a Sr contact to CdSe(10-10) was studied in ML-r2SCAN, where its specific interface energy γ_i equals -4.25 J/m^2.